Estimated by a model fitted to DFT

compound & theory & remark & result \\
\hline
Pnma Sb2S3(100) on R-3m Bi2Te3(0001) & ML-r2SCAN+rVV10 & - & interface separation energy 0.21 J/m2 \\
Nb2B3(010)/Na2O(110) junction & ML-r2SCAN+rVV10 & this method failed a lab check: work of separation & interface separation energy 1.94 J/m2 \\
Mg(0001)/Ar(111) junction & ML-r2SCAN+rVV10 & this method failed a lab check: work of separation & interface separation energy 0.14 J/m2 \\
Be(0001)/RuAl2(001) junction & ML-r2SCAN+rVV10 & this method failed a lab check: work of separation & interface separation energy 3.14 J/m2 \\
Y3Ge4(001)/Sr2NI(0001) junction & ML-r2SCAN+rVV10 & this method failed a lab check: work of separation & interface separation energy 0.46 J/m2 \\
CuS(0001)/Sc5Si3(0001) junction & ML-r2SCAN+rVV10 & - & interface separation energy 3.68 J/m2 \\
hexagonal NbN(10-10)/Ti3Al(0001) junction & ML-r2SCAN+rVV10 & - & interface separation energy 4.09 J/m2 \\
Ti2N(111)/GeS(100) junction & ML-r2SCAN+rVV10 & this method failed a lab check: work of separation & interface separation energy 2.59 J/m2 \\
Bi(01-15)/Ti2InN(0001) junction & ML-r2SCAN+rVV10 & - & interface separation energy 2.39 J/m2 \\
Ba3SnO(110)/ZrRh3(100) junction & ML-r2SCAN+rVV10 & - & interface separation energy 2 J/m2 \\
Cu3Au(111) on top of Al-ended γ-LiAlO2-structured LiAlO2(101) & ML-r2SCAN+rVV10 & this method failed a lab check: a work of adhesion's change between two substrates & work of interfacial separation per unit area 1.15 J/m2 \\
Fd-3m HfW2(111) on Pbcm PbO(100) & ML-r2SCAN+rVV10 & this method failed a lab check: work of separation & interface separation energy 1.44 J/m2 \\
ZnV2O6(201)/YOF(0001) junction & ML-r2SCAN+rVV10 & - & interface separation energy 0.61 J/m2 \\
IrSi(101)/TmTl(100) junction & ML-r2SCAN+rVV10 & - & interface separation energy 3.56 J/m2 \\
NiAl(110)/cubic ZnS(110) junction & ML-r2SCAN+rVV10 & this method failed a lab check: work of separation & interface separation energy 0.87 J/m2 \\
TaC(100)/Ni3P(100) junction & ML-r2SCAN+rVV10 & - & interface separation energy 2.93 J/m2 \\
rock-salt NbN(100)/Hf2Si(001) junction & ML-r2SCAN+rVV10 & - & interface separation energy 3.07 J/m2 \\
TaB2(10-12)/BaSiO3(001) junction & ML-r2SCAN+rVV10 & this method failed a lab check: work of separation & interface separation energy 1.4 J/m2 \\
β-Co(100)/WSi2(001) junction & ML-r2SCAN+rVV10 & - & interface separation energy 4.05 J/m2 \\
Fe4N(110)/Ti6Ge5(010) junction & ML-r2SCAN+rVV10 & - & interface separation energy 3.89 J/m2 \\
Fm-3m Pd(110) on Fm-3m CoSi2(111) & ML-r2SCAN+rVV10 & - & interface separation energy 4.06 J/m2 \\
RuS2(100)/GaP(100) junction & ML-r2SCAN+rVV10 & - & interface separation energy 1.51 J/m2 \\
Pnnm RuAs2(010) on R-3m NaRhO2(0001) & ML-r2SCAN+rVV10 & - & interface separation energy 0.88 J/m2 \\
body-centered cubic W(100)/Ti2GaC(0001) junction & ML-r2SCAN+rVV10 & - & interface separation energy 4.8 J/m2 \\